These calculated values have been blurred a little, so none is exact

With approximate HSE06, we obtain for molybdenum incorporated on the tungsten sublattice neighboring interstitial hydrogen in 2H-WS$_2$ a trap depth E$_c$ − E$_t$ (0/+) of 0.73 eV.

With approximate HSE06, we obtain for magnesium incorporated on the titanium sublattice neighboring an oxygen vacancy defect in rutile TiO$_2$ (P4$_2$/mnm) (remark: sensitive to the host's soft mode; the host may rearrange around Mg_Ti–v_O(+2)) a trap depth E$_c$ − E$_t$ (0/2+) of 2.43 eV.